BaTl2Pb4 (C2/m)
functional: ML-DFT-r2SCAN
plasma frequency: 3.9 eV

SrSe (100) covered by Sb2Te (0001)
functional: ML-r2SCAN+rVV10 with HSE06 band edges
remark: this method failed a lab check
n-SBH: 2.1 eV

francium sulfide (Fr2S3) (Cmc21, #36), Fr on the S site
functional: ML-r2SCAN with HSE06 band edges
remark: further charges may be stable
(0/-1) charge transition level above the VBM: 1.6 eV

non-crystalline As19S81
functional: ML-DFT-r2SCAN
remark: a learned potential made the glass
low-frequency dielectric constant: 6.1